{"compound": "C2221 Y3TaO7(110) on Pmn21 AgCu2PS4(010)", "method": "ML-r²SCAN+rVV10 with HSE06 band edges", "valence-band edge of Y3TaO7 above that of AgCu2PS4 [eV]": -2.1}
{"compound": "R-3m MgAl2Se4(0001)/P21/c tantalum oxynitride (111) heterointerface", "method": "ML-r²SCAN+rVV10 with HSE06 band edges", "valence-band edge of MgAl2Se4 above that of TaON [eV]": 1.7}
{"compound": "F-43m gallium phosphide (110)/I-42d copper gallium sulfide (110) heterointerface", "method": "ML-r²SCAN+rVV10 with HSE06 band edges", "valence-band edge of GaP above that of CuGaS2 [eV]": 0.2}
{"compound": "P63mc aluminum nitride (11-20)/R-3m RbYS2(10-14) heterointerface", "method": "ML-r²SCAN+rVV10 with HSE06 band edges", "valence-band edge of AlN above that of RbYS2 [eV]": -0.5}
{"compound": "I4/mmm Ca4Bi2O(001)/Fm-3m potassium hydride (100) heterointerface", "method": "ML-r²SCAN+rVV10 with HSE06 band edges", "valence-band edge of Ca4Bi2O above that of KH [eV]": 3.3}
{"compound": "Fd-3m Ge(110) on R-3m B6P(01-12)", "method": "ML-r²SCAN+rVV10 with HSE06 band edges", "valence-band edge of Ge above that of B6P [eV]": 1.9}
{"compound": "F-43m copper(I) chloride (110)/I41/amd yttrium orthovanadate (110) heterointerface", "method": "ML-r²SCAN+rVV10 with HSE06 band edges", "valence-band edge of CuCl above that of YVO4 [eV]": 3.0}
{"compound": "F-43m copper(I) iodide (100)/Pnnm ruthenium diantimonide (110) heterointerface", "method": "ML-r²SCAN+rVV10 with HSE06 band edges", "valence-band edge of CuI above that of RuSb2 [eV]": -0.1}
{"compound": "R-3m strontium cyanamide (01-12)/Pm-3m Ca3BiN(100) heterointerface", "method": "ML-r²SCAN+rVV10 with HSE06 band edges", "valence-band edge of SrCN2 above that of Ca3BiN [eV]": -3.4}
{"compound": "F-43m copper(I) iodide (110)/R-3m NaHoS2(0001) heterointerface", "method": "ML-r²SCAN+rVV10 with HSE06 band edges", "remark": "4f levels left out", "valence-band edge of CuI above that of NaHoS2 [eV]": -1.0}
{"compound": "Amm2 barium titanate (010)/F-43m gallium nitride (100) heterointerface, fit 2", "method": "ML-r²SCAN+rVV10 with HSE06 band edges", "valence-band edge of BaTiO3 above that of GaN [eV]": -1.5}
{"compound": "Pnnm PtO2(110) on Pnna BiNbO4(010), fit 2", "method": "ML-r²SCAN+rVV10 with HSE06 band edges", "valence-band edge of PtO2 above that of BiNbO4 [eV]": 0.2}
{"compound": "P-62m CaAgAs(10-10)/Fd-3m lutetium titanate (110) heterointerface", "method": "ML-r²SCAN+rVV10 with HSE06 band edges", "valence-band edge of CaAgAs above that of Lu2Ti2O7 [eV]": 4.1}
{"compound": "R-3m cesium oxide (0001)/I-4 zinc aluminum telluride (100) heterointerface", "method": "ML-r²SCAN+rVV10 with HSE06 band edges", "valence-band edge of Cs2O above that of ZnAl2Te4 [eV]": 1.1}
{"compound": "F-43m gallium antimonide (110)/P63/m silicon nitride (10-10) heterointerface", "method": "ML-r²SCAN+rVV10 with HSE06 band edges", "valence-band edge of GaSb above that of Si3N4 [eV]": 1.9}
{"compound": "Pnma lanthanum chromite (110)/P63/mmc indium monoselenide (0001) heterointerface, fit 2", "method": "ML-r²SCAN+rVV10 with HSE06 band edges", "valence-band edge of LaCrO3 above that of InSe [eV]": -0.3}
{"compound": "P63/mmc LaSeF(0001) on P21/c Ag2SiS3(10-1)", "method": "ML-r²SCAN+rVV10 with HSE06 band edges", "valence-band edge of LaSeF above that of Ag2SiS3 [eV]": 0.4}
{"compound": "Fm-3m NaI(100) on R-3m RbYS2(11-20)", "method": "ML-r²SCAN+rVV10 with HSE06 band edges", "valence-band edge of NaI above that of RbYS2 [eV]": -0.4}
{"compound": "Fm-3m NaBr(100) on F-43m BAs(110)", "method": "ML-r²SCAN+rVV10 with HSE06 band edges", "valence-band edge of NaBr above that of BAs [eV]": -1.9}
{"compound": "I4/mmm tin(IV) fluoride (001)/C2/c niobium pentoxide (100) heterointerface", "method": "ML-r²SCAN+rVV10 with HSE06 band edges", "valence-band edge of SnF4 above that of Nb2O5 [eV]": -3.2}
{"compound": "Pm-3m rubidium calcium fluoride (100)/R-3c alumina(01-12) heterointerface", "method": "ML-r²SCAN+rVV10 with HSE06 band edges", "valence-band edge of RbCaF3 above that of Al2O3 [eV]": -2.9}
{"compound": "Fm-3m germanium telluride (100)/Fm-3m cadmium oxide (100) heterointerface", "method": "ML-r²SCAN+rVV10 with HSE06 band edges", "valence-band edge of GeTe above that of CdO [eV]": 2.0}
{"compound": "Fm-3m potassium bromide (100)/P42/mnm tin dioxide (100) heterointerface", "method": "ML-r²SCAN+rVV10 with HSE06 band edges", "valence-band edge of KBr above that of SnO2 [eV]": 1.0}
{"compound": "Pnma barium bromide (100)/Pnma distrontium germanide (100) heterointerface", "method": "ML-r²SCAN+rVV10 with HSE06 band edges", "valence-band edge of BaBr2 above that of Sr2Ge [eV]": -4.4}